HfSiO4 with a crystalline Ta3Zr metal gate was studied in ML-r2SCAN (remark: a learned potential made the glass; this method failed a lab check), where its effective work function equals 4.04 eV.
Within ML-r2SCAN, SiO2 with a crystalline NbAlN2 metal gate (remark: a learned potential made the glass; this method failed a lab check) is found to have an effective work function of 3.97 eV.
Within ML-r2SCAN, Al2O3 with a crystalline NbTa metal gate, with 7 O/nm² at the interface (remark: a learned potential made the glass; this method failed a lab check) is found to have an effective work function of 4.24 eV.
crystalline HfRuN2 on amorphous Al2O3 was studied in ML-r2SCAN (remark: a learned potential made the glass; this method failed a lab check), where its effective work function equals 4.07 eV.
ZrO2 with a NiPd metal gate, with 4.5 O/nm² at the interface was studied in ML-r2SCAN (remark: a learned potential made the glass; this method failed a lab check), where its effective work function equals 5.35 eV.
Within ML-r2SCAN, crystalline IrNi on amorphous HfO2 (remark: a learned potential made the glass; this method failed a lab check) is found to have an effective work function of 4.89 eV.
crystalline Ag3Ta on amorphous HfSiO4 was studied in ML-r2SCAN (remark: a learned potential made the glass; this method failed a lab check), where its effective work function equals 4.20 eV.
ZrO2 with a W3Au metal gate was studied in ML-r2SCAN (remark: a learned potential made the glass; this method failed a lab check), where its effective work function equals 4.24 eV.
HfO2 with a crystalline Ir3Mg metal gate, with 2 O/nm² at the interface was studied in ML-r2SCAN (remark: a learned potential made the glass; this method failed a lab check), where its effective work function equals 4.77 eV.
Within ML-r2SCAN, HfO2 with a crystalline Ir3TiN4 metal gate (remark: a learned potential made the glass; this method failed a lab check) is found to have an effective work function of 4.50 eV.
Within ML-r2SCAN, ZrO2 with a CdNi metal gate (remark: a learned potential made the glass; this method failed a lab check) is found to have an effective work function of 3.89 eV.
HfSiO4 with a crystalline Ni3Tc metal gate was studied in ML-r2SCAN (remark: a learned potential made the glass; this method failed a lab check), where its effective work function equals 4.80 eV.
HfSiO4 with a largely disordered Zn3Ca metal gate was studied in ML-r2SCAN (remark: a learned potential made the glass; this method failed a lab check), where its effective work function equals 3.69 eV.
SiO2 with a MnFe metal gate was studied in ML-r2SCAN (remark: a learned potential made the glass; this method failed a lab check), where its effective work function equals 4.27 eV.
Within ML-r2SCAN, Al2O3 with a crystalline Mo3Ni metal gate, with 4.5 O/nm² at the interface (remark: a learned potential made the glass; this method failed a lab check) is found to have an effective work function of 4.60 eV.
Within ML-r2SCAN, SiO2 with a Ta3Ga metal gate (remark: a learned potential made the glass; this method failed a lab check) is found to have an effective work function of 4.17 eV.
ZrO2 with a crystalline W3Ta metal gate was studied in ML-r2SCAN (remark: a learned potential made the glass; this method failed a lab check), where its effective work function equals 3.90 eV.
HfO2 with a crystalline Sr3Be metal gate was studied in ML-r2SCAN (remark: a learned potential made the glass; this method failed a lab check), where its effective work function equals 3.27 eV.
Within ML-r2SCAN, Nb3Fe on amorphous ZrO2 (remark: a learned potential made the glass; this method failed a lab check) is found to have an effective work function of 3.90 eV.
HfO2 with a SnLa metal gate was studied in ML-r2SCAN (remark: a learned potential made the glass; this method failed a lab check), where its effective work function equals 3.32 eV.
HfSiO4 with an Y3Al metal gate was studied in ML-r2SCAN (remark: a learned potential made the glass; this method failed a lab check), where its effective work function equals 3.69 eV.
Within ML-r2SCAN, crystalline MoTiN2 on amorphous SiO2 (remark: a learned potential made the glass; this method failed a lab check) is found to have an effective work function of 3.60 eV.
Within ML-r2SCAN, HfO2 with a Bi3Pt metal gate (remark: a learned potential made the glass; this method failed a lab check) is found to have an effective work function of 4.41 eV.
SiO2 with an Ag3In metal gate was studied in ML-r2SCAN (remark: a learned potential made the glass; this method failed a lab check), where its effective work function equals 4.00 eV.
Mo3Ru on amorphous HfO2 was studied in ML-r2SCAN (remark: a learned potential made the glass; this method failed a lab check), where its effective work function equals 3.93 eV.
HfO2 with a crystalline Ta3NbN4 metal gate, with 4.5 O/nm² at the interface was studied in ML-r2SCAN (remark: a learned potential made the glass; this method failed a lab check), where its effective work function equals 4.59 eV.
HfO2 with a crystalline AgPd metal gate, with 2 O/nm² at the interface was studied in ML-r2SCAN (remark: a learned potential made the glass; this method failed a lab check), where its effective work function equals 5.62 eV.
HfO2 with a crystalline Os3Tc metal gate was studied in ML-r2SCAN (remark: a learned potential made the glass; this method failed a lab check), where its effective work function equals 4.47 eV.
FeGa on amorphous HfO2 was studied in ML-r2SCAN (remark: a learned potential made the glass; this method failed a lab check), where its effective work function equals 3.95 eV.
HfSiO4 with a crystalline VReN2 metal gate, with 4.5 O/nm² at the interface was studied in ML-r2SCAN (remark: a learned potential made the glass; this method failed a lab check), where its effective work function equals 5.44 eV.
Within ML-r2SCAN, HfSiO4 with a crystalline Ti3HfN4 metal gate, with 4.5 O/nm² at the interface (remark: a learned potential made the glass; this method failed a lab check) is found to have an effective work function of 5.15 eV.
Al2O3 with a Ru3As metal gate was studied in ML-r2SCAN (remark: a learned potential made the glass; this method failed a lab check), where its effective work function equals 4.55 eV.